The following values are all machine-learning estimates of the named functional's results, rather than calculations or measurements. Some random noise has been added.

With estimated r2SCAN, the best-site segregation energy (interface minus semiconductor interior) for an interface between YRh and Si(111) containing an extra sodium atom between lattice sites (remark: an idealized interface) is -1.4 eV.
Estimated r2SCAN puts the segregation energy (final minus initial energy as the dopant leaves the semiconductor interior for the best interface site) for the gold interstitial in the interfacial region of Yb/Ge(110) (remark: an idealized interface) at -3.17 eV.
Applied to the Li_i defect located at the Ge(001)/a-Lu2O3 boundary (remark: an idealized interface; a learned potential made the glass), estimated r2SCAN gives the best-site segregation energy as -1.8 eV.
At the estimated r2SCAN level, the solute segregation energy (energy with the dopant at its preferred interface site less that with it in the semiconductor) for bismuth on a host lattice site placed at the a-Nb0.9Ti0.1O2.45-on-SiGe(001) interface (remark: an idealized interface; a learned potential made the glass) is about -1.6 eV.
For an extra aluminum atom between lattice sites where Zn meets Ge(001) (remark: an idealized interface), estimated r2SCAN gives the segregation energy (dopant energy at the best interface site minus that inside the semiconductor) as -2.5 eV.
Using estimated r2SCAN, we find that the interfacial dopant segregation energy for sulfur on a host lattice site at the plane of contact between PdSn4 (relaxed from COD 1536196) and Si(110) (remark: an idealized interface) is -2.0 eV.
Evaluating the dopant segregation energy (positive if the dopant prefers the semiconductor interior to every interface site) for an extra manganese atom between lattice sites at the plane of contact between Ir and Si(111) (remark: an idealized interface) with estimated r2SCAN gives -1.95 eV.
For reference, the estimated r2SCAN interfacial dopant segregation energy for one hafnium atom in an interstitial position at the Si(111) face beneath a layer of ScNi2Ga (relaxed from COD 1523490) (remark: an idealized interface) is -2.3 eV.
Note that the estimated r2SCAN interface segregation energy (referenced to the dopant inside the semiconductor, negative if the best interface site attracts it) for YB2 (relaxed from COD 1510853) on Si(001) with selenium on a host lattice site at the interface (remark: an idealized interface) is -2.77 eV.
For the segregation energy of the manganese interstitial in the interfacial region of Ti2Ga3/Si(001) (remark: an idealized interface), estimated r2SCAN yields -2.40 eV.
As for one nickel atom in an interstitial position at the junction of ErSi and Ge(001) (remark: an idealized interface), the solute segregation energy (energy with the dopant at its preferred interface site less that with it in the semiconductor) with estimated r2SCAN comes out at -1.2 eV.
The estimated r2SCAN prediction for the minimum segregation energy (interface minus semiconductor interior, at the most favourable site) of interstitial aluminum at the interface between a-Ta0.6Si0.4O2.3 and Si(001) (remark: an idealized interface; a learned potential made the glass) is -3.5 eV.
The estimated r2SCAN prediction for the energy of segregation (dopant at the optimal interface site minus dopant in the semiconductor) of the Cl_i defect at an interface site in the HfZn2/Si(001) stack (remark: an idealized interface) is about -1.9 eV.
Estimated r2SCAN predicts the dopant segregation energy (best interface site relative to the semiconductor interior, negative if the interface is preferred) for substitutional zinc at the Si(001) face beneath a layer of a-TiO2 (remark: an idealized interface; a learned potential made the glass) to be -0.39 eV.
For the zinc-on-Si substitution at the junction of a-Y0.9Hf0.1O1.55 and SiGe3(001) (remark: an idealized interface; a learned potential made the glass), estimated r2SCAN gives the interfacial segregation energy as -0.8 eV.
According to estimated r2SCAN, the interface segregation energy for the Sc_i defect at the boundary between Si(001) and a film of RhGe (MnP type) (remark: an idealized interface) equals -3.0 eV.
For an interface between In (body-centred tetragonal) and SiGe(001) containing the chromium interstitial (remark: an idealized interface), the segregation energy (best interface site versus semiconductor bulk, negative values favour pile-up) at the estimated r2SCAN level of theory is -0.7 eV.
